Approximate values: calculated results with some random noise added.

The migration barrier in the (0 0 1) plane that approximate hybrid DFT (HSE06) assigns to diffusion of interstitial Mn in hexagonal boron nitride (q=+2, unpaired electrons: 5) is about 0.54 eV.
The value we adopt for the approximate r2SCAN+rVV10 with HSE06 band edges valence-band edge of ZrSeS above that of PtSTe of the 2D heterostructure PtSTe/ZrSeS (remark: unreliable, as it has next to no gap; this method failed a lab check: barrier for holes) is about -1.56 eV.
We report the approximate DFT (r2SCAN) three-dimensional migration energy for Au migration by the vacancy mechanism in Co (P63/mmc, hcp, on Co's site, paired with a vacancy of Co) as about 0.84 eV.
For reference, the approximate DFT (r2SCAN) free energy change per solute atom on segregation from the bulk to grain boundaries for Ti dissolved in Ag at 450 K is 0.09 eV.
Next is C on O's site next to Y on Hf's site in HfO2 (Pca21), where approximate PBE0 puts the (-1/-2) CTL above the VBM at 3.9 eV.
For Mg on Hf's site next to Mg on Hf's site in monoclinic HfO2 (P21/c), the binding energy ((Mg_Hf–Mg_Hf)^-2 formed from Mg_Hf^-2 + Mg_Hf^0, positive means attraction) at the approximate DFT (r2SCAN) level of theory is 0.7 eV.
